IrMoTa2 in Fm-3m, no. 225 by ML-r²SCAN → daylight through a 10 nm film 11.4 %
Ta3TiN6 in Cm, no. 8 by ML-r²SCAN → daylight through a 10 nm film 54.4 %
PtRh2Cr in P4/mmm, no. 123 by ML-r²SCAN → daylight through a 10 nm film 13.0 %
Pb6IrO12 in R-3 by ML-r²SCAN → daylight through a 10 nm film 66.6 %